Surrogate-model predictions

When P63/mmc Lu(0001) on Ibam V6Si5(011) is calculated with surrogate r2SCAN+rVV10, the work of separation is 3.5 J/m².
We ran surrogate r2SCAN+rVV10 on Hf₃AlN(001)/AuSn(0001) and found that its work of separation is 3 J/m².
When Ce(111)/TaN-terminated TaN(101̄1) (tungsten carbide structure) is calculated with surrogate r2SCAN+rVV10 (remark: this method has passed no lab check, and failed one on pairs that react), the work of separation is 3.5 J/m².
We ran surrogate r2SCAN+rVV10 on Pbam Y4C5(010) on P63/mmc CuS(0001) and found that its work of separation is 3.9 J/m².
We ran surrogate r2SCAN+rVV10 on NdMg₂(111)/hexagonal MoTe₂(0001) (remark: this method failed a lab check: work of separation) and found that its work of separation is 1.3 J/m².
We ran surrogate r2SCAN+rVV10 on RuB₂(110)/Sr₂Sn(100) (remark: this method failed a lab check: work of separation) and found that its work of separation is 1.4 J/m².
When LaTe(100)/NbO(100) is calculated with surrogate r2SCAN+rVV10, the work of separation is 1.5 J/m².
We ran surrogate r2SCAN+rVV10 on K(110)/Ti₂O₃(112̄0) and found that its work of separation is 0.6 J/m².
When Pnma NiGe(011) on Pmc21 AlInN2(010) [wurtzite (10-10)] is calculated with surrogate r2SCAN+rVV10 (remark: this method failed a lab check: work of separation), the work of separation is 2.7 J/m².
When MgAg(100)/Zr₂Si(001) is calculated with surrogate r2SCAN+rVV10, the work of separation is 2.8 J/m².
We ran surrogate r2SCAN+rVV10 on TaS₃(102̄)/PtSn(101̄1) and found that its work of separation is 0.9 J/m².
We ran surrogate r2SCAN+rVV10 on MgB₂(0001)/cubic CdS(111)A (remark: this method failed a lab check: work of separation) and found that its work of separation is 1.2 J/m².
We ran surrogate r2SCAN+rVV10 on ZrS(001)/LaZn(110) and found that its work of separation is 1.3 J/m².
When V₃B₂(100)/V₂AlC(0001) is calculated with surrogate r2SCAN+rVV10, the work of separation is 5.2 J/m².
We ran surrogate r2SCAN+rVV10 on Co₂FeAl(111)/CaIn₂P₂(0001) (remark: this method failed a lab check: work of separation) and found that its work of separation is 3.5 J/m².
When PtAl(110)/PtGe₂(110) is calculated with surrogate r2SCAN+rVV10, the work of separation is 2.6 J/m².